Estimated by a model fitted to DFT

Task: estimate the surrogate r2SCAN+rVV10 result for I4/mmm TaNi2(001) on Fm-3m BaTe(100) (remark: this method failed a lab check: work of separation).
Answer: work of separation 1.37 J/m²

Task: estimate the surrogate r2SCAN+rVV10 result for LaYO3 (110) (Pnma)/Mg2GeO4 (111) (Fd-3m).
Answer: work of separation 2.58 J/m²

Task: estimate the surrogate r2SCAN+rVV10 result for NbP (101) (I4_1md)/NiSi (001) (Pnma).
Answer: work of separation 3.01 J/m²

Task: estimate the surrogate r2SCAN+rVV10 result for PrCd (110) (Pm-3m)/CuTe (001) (Pmmn).
Answer: work of separation 1.34 J/m²

Q: What does surrogate r2SCAN+rVV10 give for ThNi2 (0001) (P6/mmm)/LaZn5 (0001) (P6/mmm)?
A: The work of separation is 3.67 J/m².

Task: estimate the surrogate r2SCAN+rVV10 result for TiW (100) (Fd-3m) [bcc (100)]/RbNdSe2 (0001) (R-3m) (remark: this method failed a lab check: work of separation).
Answer: work of separation 0.36 J/m²

Task: estimate the surrogate r2SCAN+rVV10 result for V (110) (Im-3m)/LaLuO3 (001) (Pnma) (remark: this method failed a lab check: work of separation).
Answer: work of separation 2.58 J/m²

Q: What does surrogate r2SCAN+rVV10 give for Ni2Si (101) (Pnma)/Pd2B (110) (Pnnm)?
A: The work of separation is 3.08 J/m².

Task: estimate the surrogate r2SCAN+rVV10 result for TbZn (111) (Pm-3m)/NdB6 (111) (Pm-3m).
Answer: work of separation 2.29 J/m²

Task: estimate the surrogate r2SCAN+rVV10 result for Cd (10-10) (P6_3/mmc)/SrS2 (112) (I4/mcm) (remark: this method failed a lab check: work of separation).
Answer: work of separation 0.77 J/m²

Task: estimate the surrogate r2SCAN+rVV10 result for Y(0001) on SrF2(111) (fluorite structure) (remark: this method failed a lab check: a work of adhesion's change between two substrates).
Answer: work of separation 0.68 J/m²

Task: estimate the surrogate r2SCAN+rVV10 result for CoPt (101) (P4/mmm)/CdTe (111)A (F-43m) (remark: this method failed a lab check: work of separation).
Answer: work of separation 1.33 J/m²

Task: estimate the surrogate r2SCAN+rVV10 result for NbTe4 (100) (P4/mcc)/GdVO4 (100) (I4_1/amd) (remark: this method failed a lab check: work of separation).
Answer: work of separation 0.41 J/m²

Task: estimate the surrogate r2SCAN+rVV10 result for ZrB12 (111) (Fm-3m)/ZnTe (111)A (F-43m) (remark: this method failed a lab check: work of separation).
Answer: work of separation 1.15 J/m²

Task: estimate the surrogate r2SCAN+rVV10 result for TiAl3 (101) (I4/mmm)/TiAl (101) (P4/mmm).
Answer: work of separation 3.24 J/m²

Q: What does surrogate r2SCAN+rVV10 give for a Re (0001)/Mo-terminated A15-type Mo3Si (110) stack (remark: this method has passed no lab check, and failed one on pairs that react)?
A: The work of separation is 5.07 J/m².